Rough figures, taken from calculations and perturbed at random

approximate HSE06 predicts that a S atom occupying a C lattice site paired with an As atom occupying a Si lattice site in 4H-CSi (space group P63mc) has a binding energy (As_Si^+ + S_C^+ -> (As_Si–S_C)^2+, isolated defects minus complex) of -0.26 eV.
approximate HSE06 predicts that a Si atom occupying a Hf lattice site paired with a Si atom occupying a Hf lattice site in monoclinic HfO2 has a (0/2-) CTL below the CBM of 1.32 eV.
approximate HSE06 predicts that a Mg vacancy paired with a B atom occupying a Mg lattice site in MgO has a binding energy (B_Mg^+ + V_Mg^+ -> (B_Mg–V_Mg)^2+, isolated defects minus complex) of 0.18 eV.
approximate HSE06 predicts that a S atom occupying a P lattice site paired with an O atom occupying a P lattice site in GaP has a binding energy (O_P^+ + S_P^+ -> (O_P–S_P)^2+, isolated defects minus complex) of 0.2 eV.
approximate HSE06 gives the H interstitial paired with a S vacancy in 2H-MoS2 a binding energy (neutral defects, isolated defects minus complex) of 1.63 eV.
approximate HSE06 gives the H interstitial paired with a Hf atom occupying an Al lattice site in theta-Al2O3 a binding energy (EF = Ev + Eg/2, isolated defects minus complex) of -0.45 eV.
approximate HSE06 gives a Si atom occupying a Zr lattice site paired with a F atom occupying an O lattice site in m-O2Zr a binding energy (Fermi level at the host's own trapped hole's level, isolated defects minus complex) of -0.22 eV.
approximate HSE06 predicts that Ge on Y's site next to N on O's site in cubic Y2O3 (space group Ia-3) (remark: Ge_Y–N_O(+5) may not be converged) has a binding energy (Ge_Y^+ + N_O^4+ -> (Ge_Y–N_O)^5+, isolated defects minus complex) of 0.15 eV.